Task: estimate the ML-r2SCAN shifted to the HSE06 gap result for BaCu3O4 in Cmmm.
Answer: onset of direct absorption at 10 per μm 3.24 eV

Q: What does ML-r2SCAN+rVV10 shifted to the HSE06 gap give for CrPS3 in P21/m?
A: The onset of direct absorption at 10 per μm is 1.87 eV.

Task: estimate the ML-r2SCAN shifted to the HSE06 gap result for Be5Si5Ag10Te8O12 in I-4.
Answer: onset of direct absorption at 10 per μm 2.86 eV

Task: estimate the ML-r2SCAN+U shifted to the HSE06 gap result for Na3VOF5 in I4mm.
Answer: onset of direct absorption at 10 per μm 6.66 eV

Q: What does ML-r2SCAN+rVV10 shifted to the HSE06 gap give for Zn8AgSn3Sb5Te11 in R3m?
A: The onset of direct absorption at 10 per μm is 1.71 eV.

Q: What does ML-r2SCAN+rVV10 shifted to the HSE06 gap give for Ga2SnTe4 in I422?
A: The onset of direct absorption at 10 per μm is 1.61 eV.

Q: What does ML-r2SCAN+U shifted to the HSE06 gap give for Rb2InNiF6 in I213?
A: The onset of direct absorption at 10 per μm is 3.49 eV.

Q: What does ML-r2SCAN+U shifted to the HSE06 gap give for LiFeWO4Br in P21/m?
A: The onset of direct absorption at 10 per μm is 4.54 eV.

Q: What does ML-r2SCAN+U shifted to the HSE06 gap give for La2HfPbO6 in C2/m?
A: The onset of direct absorption at 10 per μm is 4.57 eV.

Q: What does ML-r2SCAN shifted to the HSE06 gap give for Ce(ClO3)3 in P21/c?
A: The onset of direct absorption at 10 per μm is 7.58 eV.

Task: estimate the ML-r2SCAN+rVV10 shifted to the HSE06 gap result for BaGdS2F in P4/mmm.
Answer: onset of direct absorption at 10 per μm 3.58 eV

Task: estimate the ML-r2SCAN shifted to the HSE06 gap result for Lu2O2Te in Fddd.
Answer: onset of direct absorption at 10 per μm 3.32 eV

Q: What does ML-r2SCAN shifted to the HSE06 gap give for LiAgBa2(LuO3)2 in C2/m?
A: The onset of direct absorption at 10 per μm is 4.95 eV.

Task: estimate the ML-r2SCAN+U shifted to the HSE06 gap result for K4TiV4CoO15 in F222.
Answer: onset of direct absorption at 10 per μm 4.20 eV

Task: estimate the ML-r2SCAN+rVV10 shifted to the HSE06 gap result for KAgTiS3 in P21/m.
Answer: onset of direct absorption at 10 per μm 2.02 eV

Q: What does ML-r2SCAN shifted to the HSE06 gap give for CsRb(BH4)2 in R-3m?
A: The onset of direct absorption at 10 per μm is 7.46 eV.

Q: What does ML-r2SCAN+rVV10 shifted to the HSE06 gap give for CdCo2NiH12N2Cl4 in P2/c?
A: The onset of direct absorption at 10 per μm is 5.07 eV.

Task: estimate the ML-r2SCAN shifted to the HSE06 gap + SOC result for RbScW2O8 in P2/c.
Answer: onset of direct absorption at 10 per μm 5.05 eV

Task: estimate the ML-r2SCAN+rVV10 shifted to the HSE06 gap result for KSrDyWO6 in F-43m.
Answer: onset of direct absorption at 10 per μm 4.70 eV

Task: estimate the ML-r2SCAN+rVV10 shifted to the HSE06 gap result for TlZnAsO4 in Amm2.
Answer: onset of direct absorption at 10 per μm 5.04 eV

Q: What does ML-r2SCAN shifted to the HSE06 gap give for Rb6Na4Ga10Bi10O35 in P-3m1?
A: The onset of direct absorption at 10 per μm is 4.82 eV.

Q: What does ML-r2SCAN+rVV10 shifted to the HSE06 gap give for RbCr(NH3)6(ClO4)2Cl2 in R-3?
A: The onset of direct absorption at 10 per μm is 7.38 eV.

Task: estimate the ML-r2SCAN+rVV10 shifted to the HSE06 gap result for Cs2NaAcBr6 in Fm-3m.
Answer: onset of direct absorption at 10 per μm 6.18 eV

Q: What does ML-r2SCAN+rVV10 shifted to the HSE06 gap give for Cs2CdTeBr6 in I4/mmm?
A: The onset of direct absorption at 10 per μm is 2.19 eV.